Estimates, from a fitted model

Columns: ML-estimated longitudinal sound speed [km/s]; ML-estimated formation enthalpy [eV/atom]; ML-estimated volume per atom [Å³]
Y2.95Ho0.05Ga5O12: 7.1 -2.94 11.58
Na8Zn15.5Ga28Cu2.5: 4.2 -0.14 18.54
Ti2MnRh (P6_3/mmc, hexagonal): 6.2 -0.53 14.08
LaP0.97As0.03: 5.1 -1.74 27.3
In0.75Cd0.25 (I4/mmm, tetragonal): 2.6 -0.03 24.7
Er0.8Ce0.2: 2.9 -0.06 31.2
Mg2Si0.7505Ge0.0395Sn0.2Sb0.01: 6.8 -0.25 22.2
TiOTe: 3.9 -1.96 19.21
Sn2CdZnAs4: 4.2 -0.19 26.4
Os4I13 (C2/m, monoclinic): 2.1 -0.09 34.0
YSe3: 3.8 -1.37 24.4
Cs3ZrF7: 3.0 -3.55 21.3
Ba0.42Ni4Sb9.1Sn2.9: 4.2 -0.26 23.1
Mg2Si0.44Sn0.55P0.007Bi0.003: 5.8 -0.25 23.8
F2: 2.5 -0.22 15.15
Cs0.06Rb0.94: 1.7 -0.01 91.7